Rough figures, taken from calculations and perturbed at random

When P on Si's site next to a vacancy of Hf in hafnon, HfSiO4 is calculated with approximate HSE06 (remark: the host may rearrange around P_Si–v_Hf(+2); the host may rearrange around P_Si–v_Hf(+1); P_Si–v_Hf can rearrange into a lower defect), the +2/+1 level, VBM-referenced is 0.76 eV.

When Ge on Si's site next to a vacancy of O in α-quartz SiO2 is calculated with approximate HSE06, the location of ε(0/-1) above the valence band edge is 6.68 eV.

When Al occupying one B site as a nearest neighbour of C substituting for N in bulk hexagonal BN is calculated with approximate HSE06, the transition level above valence band (+1/0) is 0.45 eV.

We ran approximate HSE06 on a complex of substitutional C on the O sublattice and Ti substituting for Al in corundum (Al2O3) (remark: C_O–Ti_Al(-3) has rearranged away from the named sites) and found that its (-2/-3) level measured from the valence band maximum is 8.02 eV.

We ran approximate HSE06 on O at a site normally held by C directly beside substitutional Ge on the Si site in 4H-SiC and found that its ε(+1/0) referenced to the valence band edge is 2.01 eV.

When Zn replacing a Ga atom paired with a Ga vacancy in wurtzite GaN (P63mc) is calculated with approximate HSE06 (remark: Zn_Ga–v_Ga can rearrange into a lower defect), the -2/-3 ionization level above the VBM is 2.38 eV.

When the nearest-neighbour configuration of N substituting for O and the F interstitial in monoclinic ZrO2 is calculated with approximate HSE06 (remark: N_O–F_i(+4) can rearrange into a lower defect; the host may rearrange around N_O–F_i(+4); N_O–F_i(+3) can rearrange into a lower defect; the host may rearrange around N_O–F_i(+3); N_O–F_i can rearrange into a lower defect), the ε(+4/+3) referenced to the valence band edge is 0.9 eV.

We ran approximate HSE06 on C on O's site next to N on O's site in monoclinic HfO2 (remark: C_O–N_O(+7) may not be converged; the host may rearrange around C_O–N_O(+5); a level of C_O–N_O may be missing) and found that its ε(+7/+5) − E_V is 0.44 eV.

We ran approximate HSE06 on lanthanum substituting for hafnium paired with the oxygen vacancy in Hf0.5Zr0.5O2 in hafnia's polar orthorhombic form, with Hf and Zr in alternate (001) planes and found that its -1/-2 level, VBM-referenced is 4.94 eV.

We ran approximate HSE06 on C on the P site paired with a V_P vacancy in zinc-blende InP (remark: at or just beyond a band edge in HSE06) and found that its (0/-2) level measured from the valence band maximum is 1.56 eV.

We ran approximate HSE06 on Be substituting for Ga with Zr at a site normally held by Ga as its nearest neighbour in β-Ga2O3 and found that its +1/0 charge-state transition energy above the VBM is 1 eV.

We ran approximate HSE06 on Mg at a Sc site paired with a missing Sc atom in cubic Sc2O3 (Ia-3) (remark: Mg_Sc–v_Sc(+1) can rearrange into a lower defect; the host may rearrange around Mg_Sc–v_Sc(+1)) and found that its +1/0 level, VBM-referenced is 0.46 eV.